# Predictions of a model fitted to DFT for known or invented materials

ML-r²SCAN+U gives Lu2MnF8 (C2/m) an energy separation to the next valence band of the same spin of 0.126 eV.

ML-r²SCAN+U predicts that Mg15Ca14O32 (No. 155) has a Young modulus of 200 GPa.